Estimates, from a fitted model

If I recall correctly, Ag0.65Bi0.45I1.22Br0.78 has an ML-estimated E_g of 1.4 electron volts.
For InBi0.2Sb1.8S4Cl, the room-temperature ML-estimated band gap is 1.98 eV.
Bear in mind that MgN6 has an ML-estimated highest optical mode frequency of 2075 wavenumbers.
Co2.83In0.17O4 is characterized by an ML-estimated bandgap of 1.26 eV.
InSbS4 (space group I41/amd), ML-estimated elastic constant c11: 32 GPa (RT)
Here, I4/mcm Ce5MgSi2 has an ML-estimated lattice parameter of 9.84 Å.
The ML-estimated energy gap of CuAl0.8Ga0.2S2 is 3.00 eV.
Likewise, ErFeS3 possesses an ML-estimated band gap of 1.0 eV.
The room-temperature ML-estimated v_L for YbIrBi is approximately 3.4 km·s⁻¹.
Near room temperature, the ML-estimated α_L of Co0.88Zn0.12O is 11.7 10⁻⁶ K⁻¹.
Chapter 3 focuses on CsLaSiO4 (space group P212121), with an ML-estimated band-gap energy of 6.88 electron-volts.
As a reference point, EuMn0.03Cd1.97P2 has an ML-estimated high-frequency dielectric constant of 14.